La3Mn3Ru2F25 (C2/m, no. 12) / ML-r2SCAN+U shifted to the HSE06 gap / double refraction for 589 nm light 0.164
NH4Ca2F5 (P21/m, no. 11) / ML-r2SCAN+rVV10 / predicted min. direct gap 7.48 eV
Mg3Ti5HPt2Rh4 (Pnma, no. 62) / ML-r²SCAN / optical reflectivity R at 633 nm 53.1 %
Rh2Ge3O9 (P-1, no. 2) / ML-r2SCAN+U / elastic stiffness constant C44 126.5 GPa